Machine-learning estimates, not calculations

At the surrogate r2SCAN+rVV10 level, the WTe2(001)/AlGaN2(010) [wurtzite (10-10)] interface (remark: this method failed a lab check: work of separation) shows a work of separation of 0.44 J m-2.
At the surrogate r2SCAN+rVV10 level, the interface between Pd(001) and Ta2C(01−12) (anti-CdI2 type) (remark: this method has passed no lab check, and failed one on pairs that react) shows a work of separation of 4.48 J m-2.
At the surrogate r2SCAN+rVV10 level, the LiPb(10-11)/Fe2O3(0001) interface (remark: this method failed a lab check: work of separation) shows a work of separation of 2.51 J m-2.
According to surrogate r2SCAN+rVV10, the TiO2(112) (I41/amd)/ZnSiAs2(100) interface has a work of separation of 0.59 J m-2.
At the surrogate r2SCAN+rVV10 level, P63/mmc Ru(10-10) on R3c BiAlO3(11-20) (remark: this method failed a lab check: work of separation) shows a work of separation of 2.27 J m-2.
According to surrogate r2SCAN+rVV10, the Al(100)/Zr5Al3C(0001) interface has a work of separation of 2.86 J m-2.
According to surrogate r2SCAN+rVV10, the ThRh3(110)/ZnSe(100) interface (remark: this method failed a lab check: work of separation) has a work of separation of 2.1 J m-2.
According to surrogate r2SCAN+rVV10, the IrAs3(100)/monoclinic Ga2O3(100) interface has a work of separation of 0.35 J m-2.
According to surrogate r2SCAN+rVV10, the Ta2N(0001)/Pt2B(0001) interface has a work of separation of 6.04 J m-2.
According to surrogate r2SCAN+rVV10, the B13C2(01-15)/Ir(100) interface has a work of separation of 4.89 J m-2.
According to surrogate r2SCAN+rVV10, the HoS(100)/Ag2ZnSnS4(001) interface (remark: this method failed a lab check: work of separation) has a work of separation of 1.27 J m-2.